Estimated by a model fitted to DFT

P-3m1 PtSe2(0001) on Fm-3m Cs2PbCl6(111) / ML-r2SCAN+rVV10 (remark: this method failed a lab check: work of separation) / work of separation per unit area 0.3 J/m^2
cubic NbN (100)/cubic RuAl (111) / ML-r2SCAN+rVV10 / work of separation per unit area 3.73 J/m^2
Fd-3m Bi2Ir2O7(110) on Pm-3m RbAu(110) / ML-r2SCAN+rVV10 (remark: this method failed a lab check: work of separation) / work of separation per unit area 1.22 J/m^2
Fm-3m Pt(111) on Fm-3m Cs2GeF6(111) / ML-r2SCAN+rVV10 (remark: this method failed a lab check: work of separation) / work of separation per unit area 0.33 J/m^2
C2/m TiO(20-1) on I4/mmm SrGa4(112) / ML-r2SCAN+rVV10 / work of separation per unit area 1.52 J/m^2
F-43m YPtSb(110) on Pnma CaZrO3(100) / ML-r2SCAN+rVV10 / work of separation per unit area 1.09 J/m^2
Ba (110) in contact with Ti5Si3 (10−10) (Mn5Si3 type) / ML-r2SCAN+rVV10 (remark: this method has passed no lab check, and failed one on pairs that react) / interface separation energy 1.85 J/m^2
Os (0001) in contact with MgB2 (10−11) (aluminium diboride type) / ML-r2SCAN+rVV10 (remark: this method has passed no lab check, and failed one on pairs that react) / interface separation energy 3.83 J/m^2
rhombohedral KNdS2 (0001)/trigonal CaMg2Bi2 (10-11) / ML-r2SCAN+rVV10 / work of separation per unit area 0.31 J/m^2
rhombohedral NiS (11-20)/cubic CoGa (110) / ML-r2SCAN+rVV10 / work of separation per unit area 1.78 J/m^2
Pmmn CuTe(001) on C2/c Cu6Sn5(110) / ML-r2SCAN+rVV10 / work of separation per unit area 0.64 J/m^2
cubic LaSn3 (100)/tetragonal BiOCl (001) / ML-r2SCAN+rVV10 (remark: this method failed a lab check: work of separation) / work of separation per unit area 0.61 J/m^2
Na(110) on TiSi-ended Ti5Si3(10−11) (Mn5Si3 structure) / ML-r2SCAN+rVV10 (remark: this method has passed no lab check, and failed one on pairs that react) / interface separation energy 1.18 J/m^2
orthorhombic LaRh (111)/cubic HfRu (110) / ML-r2SCAN+rVV10 / work of separation per unit area 3.32 J/m^2
hexagonal Hf (10-11)/orthorhombic YCuS2 (100) / ML-r2SCAN+rVV10 (remark: this method failed a lab check: work of separation) / work of separation per unit area 1.85 J/m^2
I41/a CaWO4(112) on I-42d CuGaSe2(101) / ML-r2SCAN+rVV10 / work of separation per unit area 0.5 J/m^2